formula, space group, functional, stiffness coefficient c11 [GPa]
orthorhombic RaLa4Mn2PbO10, "Immm, No. 71", ML-r²SCAN+U, 211
orthorhombic scandium copper rhodium selenide Sc2CuRh9Se9, "Pmmn, No. 59", ML-DFT (r2SCAN), 195
tetragonal cobalt chloride Co2Cl, "P4/mbm, No. 127", ML-DFT (r2SCAN), 120
CuNiFeS4, C2/m, ML-DFT (r2SCAN), 146
tetragonal HfAl2Pd9 intermetallic, "P4/mmm, No. 123", ML-DFT (r2SCAN), 233
orthorhombic calcium zirconium nickel phosphide CaZrNi3P5, "Cmmm, No. 65", ML-DFT (r2SCAN), 230
CdAgScF6, P42nm, ML-DFT (r2SCAN), 70
tetragonal Mg2Zn2Cu2Rh5Au3, "P-4, No. 81", ML-DFT (r2SCAN), 228